ML-DFT-r2SCAN gives tetragonal CeIrSiO (space group P4/nmm) an estimated band gap of 0.0 eV.
ML-r²SCAN+rVV10 predicts that RbMn2AgTe2S (space group Pnma) has an estimated band gap of 1.6 eV.
ML-DFT-r2SCAN predicts that In-doped Ni at 800 K has a free energy of segregation to grain boundaries of -0.7 eV.
ML-r²SCAN+U predicts that monoclinic CuNiF4 (space group P21/c) (remark: without LO-TO splitting) has a highest zone-center phonon frequency of 542 cm-1.
ML-DFT-PBEsol predicts that rhombohedral In7SnSe12 (space group R-3) has a phonon-limited resistivity at 300 K of 89 μΩ cm.
ML-DFT-r2SCAN predicts that tetragonal SrMg6Zn2 (space group P4/mmm) has a shear modulus of 19 GPa.
ML-DFT-r2SCAN gives hexagonal LuErPt (space group P-62m) a phonon-limited resistivity at 300 K of 106 μΩ cm.
an ML model of the study of adsorption in HSE06 (starting from r²SCAN's structures) predicts that the (201) surface of tetragonal Hf2Mg2NbCd4Sb3 (space group P4/mbm) has an adsorption energy of H by HSE06 of -0.8 eV.
ML-DFT-r2SCAN predicts that the (100) surface of cubic ZrOSe (space group P213) (from the bulk band edges) has an ionization energy of 5.7 eV.
ML-DFT-PBEsol predicts that Cr7Al8 (space group P4/mmm) has a shear modulus of 86 GPa.
ML-r²SCAN+rVV10 predicts that hexagonal cadmium(II) telluride (CdTe) (space group P63mc) has a mean linear thermal expansion at 300 K of 4 ppm/K.
ML-HSE06 + spin-orbit coupling predicts that a Si1−xGex (x = 0.25)/InxGa1−xP (x = 0.375) heterostructure on a (110) Ge substrate (remark: this method failed a lab check) has a hole barrier from the first layer into the second of 0.5 eV.
ML-r²SCAN+rVV10 with HSE06 band edges gives Ba5Nb4O15(0001) [P-3m1] contacted by Yb(111) [Fm-3m] (remark: this method failed a lab check) an electron barrier of 0.5 eV.
ML-r²SCAN+rVV10 gives triclinic C32H28N2S4 (space group P-1) an estimated band gap of 1.6 eV.
ML-DFT-r2SCAN gives Hf2GeC MAX phase a plasma frequency of 5.2 eV.
ML-r²SCAN+rVV10 with HSE06 band edges predicts that In(101) in contact with Sn-ended CaSnO3(010) has an electron barrier of 1.0 eV.
ML-DFT-r2SCAN predicts that a film of Lu3Al on a-SiO2 (remark: a learned potential made the glass; this method failed a lab check) has an effective work function of 3.4 eV.
ML-r²SCAN+rVV10 gives CuPd(110) in contact with LiF(110) (remark: this method failed a lab check) a work of separation of 0.6 J/m².
ML-r²SCAN+U+rVV10 predicts that rhombohedral W4PCl11 (space group R-3) has a hole mass of 10 m_e.
ML-DFT-PBEsol gives monoclinic B5C6N5 (space group P21) a static dielectric constant of 8.
ML-r²SCAN with HSE06 band edges predicts that α-FeSi2 on CdS(000-1) (remark: this method failed a lab check) has an electron barrier of 0.4 eV.
ML-r²SCAN+rVV10 gives monoclinic Ru2Pd3Sb5 (space group P21/m) a formation energy of -0.3 eV/atom.
ML-DFT-r2SCAN predicts that monoclinic K3NaHf2S6 (space group C2/m) has a mean electron effective mass of 0.9 m_e.
ML-DFT-r2SCAN predicts that the (110) surface of monoclinic Ag3BiSe4 (space group P2/c) has a surface energy of 0.3 J/m2.